Values estimated by a neural network for real and hypothetical materials (not calculations):

We ran ML-r²SCAN on monoclinic Ce₄Ge₁₂Ta₉Zn₂ (space group P2₁/c) and found that its formation energy is -0.54 eV/atom.

We ran ML-r²SCAN on Rh and O on each other's sites in Ga3Rh5O12 (space group P-1) (charge: 0) and found that its energy to exchange two nearby atoms is 6.07 eV.

When BaSrGeO4 (space group P212121) is calculated with ML-r²SCAN, the predicted band gap is 4.88 eV.

When monoclinic Mn₃O₁₀Si₃ (space group C2/c) is calculated with ML-r2SCAN+U, the bulk modulus is 94 GPa.

We ran ML-r²SCAN on triclinic CaCuF₁₂MgZn (space group P1̄) (at 300 kelvin) and found that its isotopically pure lattice thermal conductivity is 1.70 W/(m K).

When triclinic BH₁₀N₄O₆S₂Si₈ (space group P1̄) is calculated with ML-r2SCAN+rVV10 (remark: without LO-TO splitting), the highest zone-center phonon is 3486 cm-1.

When the (201) face of tetragonal Nb₄SiV (space group P4/mcc) is calculated with ML-r²SCAN, the work function is 4.02 eV.

When monoclinic C₁₀H₂₂In₂O₄Zn (space group C2/c) is calculated with ML-HSE06, the predicted band gap is 5.25 eV.

We ran ML-r2SCAN+rVV10 on bilayer CdSe2S (remark: this method failed a lab check) and found that its work of separation is 0.333 J/m².

When the (201̄) face of monoclinic iron(II) tungstate (space group C2/m) (from the bulk band edges) is calculated with ML-HSE06, the ionization potential is 6.16 eV.

We ran ML-r2SCAN+rVV10 on melt-quenched amorphous Ge-Sr-Se (29 at.% Sr and 28 at.% Se, balance Ge) (remark: a learned potential made the glass) and found that its Young's modulus is 41.9 GPa.

When the (100) face of monoclinic O₁₄Se₂Sr₂V₂Zn₃ (space group P2₁/c) is calculated with ML-r²SCAN, the surface energy is 0.56 J/m2.

We ran ML-r2SCAN+rVV10 on C10H13ClN4O (space group Cc) and found that its electron effective mass is 6.4 m_e.

We ran ML-r²SCAN on KSi3 (space group I-4m2) and found that its static dielectric constant is 14.2.

When a V_{O}⁰ center in triclinic MgO₁₆Ti₄Zn₇ (space group P1̄) (O-rich) is calculated with ML-r²SCAN, the formation energy is 4.77 eV.

When amorphous Co46Ni36Ta18 is calculated with ML-r²SCAN (remark: a learned potential made the glass; the modulus is about 15% above a fully relaxed glass's), the Young's modulus is 157 GPa.

We ran ML-PBEsol on tetragonal Al₅La₂N₃ (space group P4mm) and found that its predicted band gap is 0.00 eV.

When Cu2TiS4 (space group Cm) is calculated with ML-HSE06, the predicted band gap is 0.00 eV.

We ran ML-r²SCAN on the (110) face of tetragonal nickel(II) stannate (space group I4/m) and found that its ionization potential is 6.09 eV.

When trigonal In₁₁PSe₃₆Si₁₂ (space group P321) is calculated with ML-HSE06+D3, the predicted band gap is 1.43 eV.

We ran ML-r2SCAN+rVV10 on CoGa(110) (Pm3̄m) on MgS(100) (Fm3̄m) (remark: this method failed a lab check) and found that its work of separation is 0.75 J/m².

We ran ML-r2SCAN with hybrid band edges on InGaSb₂ with an a-Sr₀.₇Hf₀.₃S₁.₃ overlayer (remark: a learned potential made the glass; this method failed a lab check) and found that its electron barrier is 2.22 eV.

When the (001) face of orthorhombic BaPbRh (space group Pnma) is calculated with ML-r2SCAN+rVV10, the surface energy is 0.76 J/m2.

When monoclinic BiSn₂Te₈Y₃ (space group C2/m) is calculated with ML-HSE06, the predicted band gap is 1.29 eV.

When Nd2OSeF2 (space group P63/m) is calculated with ML-r2SCAN and HSE06, the static dielectric constant is 13.3.

When amorphous Ga91Ta9 oxide is calculated with ML-r2SCAN+rVV10 (remark: a learned potential made the glass), the Young's modulus is 112 GPa.

We ran ML-r2SCAN+rVV10 on MoSi₂(001) (I4/mmm) on Sr₃GaN₃(0001) (P6₃/m) (remark: this method failed a lab check) and found that its work of separation is 1.98 J/m².

When ScNi₂(100) (Fd3̄m) on YInO₃(101̄0) (P6₃cm) is calculated with ML-r2SCAN+rVV10 (remark: this method failed a lab check), the work of separation is 3.02 J/m².

When rhombohedral K₃NpS₈Y₃ (space group R3̄m) is calculated with ML-r2SCAN+rVV10, the shear modulus is 25.6 GPa.

When GaSe monolayer supported on Zr(0001) is calculated with ML-r2SCAN+rVV10, the unrelaxed work of separation is 4.58 J/m².

When amorphous SiO2/HfO2 with an oxide layer of 50% Sn and 50% Sr is calculated with ML-r²SCAN (remark: a learned potential made the glass; this method failed a lab check; the HfO2 is largely crystalline), the threshold shift is -0.634 V.

We ran ML-r²SCAN on the O-terminated diamond(100)–LaRh₃ interface and found that its interface energy is -3.14 J/m².